These calculated values have been blurred a little, so none is exact

- m-HfO2, vacancy on the O sublattice and a single O vacancy on neighbouring sites: approximate HSE06 binding energy (positive if they attract) (v_O(-1) + v_O(-1) → v_O–v_O(-2)) 0.91 eV
- wurtzite AlN, nearest-neighbor pair of a S atom occupying a N site and C in place of one N atom: approximate HSE06 energy lowering upon pairing, C_N(+1) + S_N(+1) → C_N–S_N(+2) 0.04 eV